ML estimates for possibly hypothetical materials (not calculations)

| Crystal | Theory | Remark | Static relative permittivity ε<sub>r</sub> |
|---|---|---|---|
| amorphous Ge–As–Se (48 at.% Ge, 20 at.% As and 32 at.% Se) | ML-r2SCAN | a learned potential made the glass | 20 |